Estimates for ideal, clean interfaces

Q: What does surrogate r2SCAN+rVV10 give for Pm-3m MgPd(111) on I4/mmm TiGa3(001)?
A: The work of separation is 2.79 J/m².

Q: What does surrogate r2SCAN+rVV10 give for Gd₃GaO₆(110)/Zn₂PN₃(100)?
A: The work of separation is 1.41 J/m².

Q: What does surrogate r2SCAN+rVV10 give for Nb(110)/NaF(110) (remark: this method failed a lab check: a work of adhesion's change between two substrates)?
A: The work of separation is 0.9 J/m².

Q: What does surrogate r2SCAN+rVV10 give for Rh(100)/PtSi(101)?
A: The work of separation is 4.1 J/m².

Task: estimate the surrogate r2SCAN+rVV10 result for KCl(100)/PbBr₂(100).
Answer: work of separation 0.18 J/m²

Q: What does surrogate r2SCAN+rVV10 give for TaAs₂(201̄)/NaInSe₂(112̄0) (remark: this method failed a lab check: work of separation)?
A: The work of separation is 0.8 J/m².

Task: estimate the surrogate r2SCAN+rVV10 result for Sb₂Te₂Se(0001)/AgScO₂(0001).
Answer: work of separation 0.93 J/m²

Q: What does surrogate r2SCAN+rVV10 give for KZnF₃(100)/SrF₂(110)?
A: The work of separation is 1.03 J/m².

Q: What does surrogate r2SCAN+rVV10 give for YH₂(111)/SnTe(100) (remark: this method failed a lab check: work of separation)?
A: The work of separation is 1.25 J/m².

Q: What does surrogate r2SCAN+rVV10 give for Fm-3m PbS(110) on I-42m Cu2ZnSiTe4(110)?
A: The work of separation is 0.72 J/m².

Q: What does surrogate r2SCAN+rVV10 give for Ta₃AlC₂(0001)/WB₂(0001)?
A: The work of separation is 6.85 J/m².

Q: What does surrogate r2SCAN+rVV10 give for Ti(101̄1)/Hf₅Te₄(100)?
A: The work of separation is 1.89 J/m².